Rough figures, taken from calculations and perturbed at random

{"formula": "hafnon (HfSiO4)", "case": "La on Hf's site next to Ti on Hf's site", "xc": "approximate HSE06", "transition level above valence band (0/-1) [eV]": 1.1}
{"formula": "wurtzite GaN", "sg": "P63mc", "case": "1NN complex of As occupying one N site with As occupying one N site", "xc": "approximate HSE06", "transition level below conduction band (+1/0) [eV]": 2.04}
{"formula": "monoclinic HfO2", "case": "N on O moving with a neighbouring V_O in charge state -1", "xc": "approximate r2SCAN", "activation energy for migration (along [0 1 0]) [eV]": 2.93}
{"formula": "SiGe", "sg": "F-43m", "case": "Ga migration by the interstitial mechanism, ordered zinc-blende, charge +1", "xc": "approximate r2SCAN", "migration barrier (in all three dimensions) [eV]": 1.52}
{"formula": "zircon, ZrSiO4", "case": "Sn_i in the 0 charge state", "xc": "approximate r2SCAN", "hopping barrier for long-range diffusion (along [0 0 1]) [eV]": 0.08}
{"formula": "zinc-blende InP", "case": "Mg_In-Zn_In complex", "xc": "approximate HSE06", "association energy for Mg_In(-1) + Zn_In(-1) + 2 h⁺ → Mg_In–Zn_In(0) [eV]": 0.19}
{"formula": "AlAs", "case": "interstitial Zn with charge +2, zinc-blende", "xc": "approximate r2SCAN", "migration barrier (in all three dimensions) [eV]": 0.11}
{"formula": "diamond cubic Si", "case": "Sn_Si-Zn_Si pair", "xc": "approximate HSE06", "binding energy of the -2 complex [eV]": 0.35}